Estimates, from a fitted model

# ML-estimated C33 [GPa]; ML-estimated atomic volume [Å³]; ML-estimated Young modulus [GPa]; ML-estimated incompressibility [GPa]
HfRh₅: 419, 14.76, 320, 238
ReAu₂: 339, 16.13, 200, 214
BaMgP₂C₂O₁₁: 128, 11.94, 100, 70
MgP2: 86, 22.4, 68, 51
gallium orthovanadate: 173, 11.91, 140, 111
Zn₁.₆₃Sn₂.₃₇: 90, 23.5, 56, 55
Tb₀.₉₉Gd₀.₀₁: 73, 32.2, 56, 39.2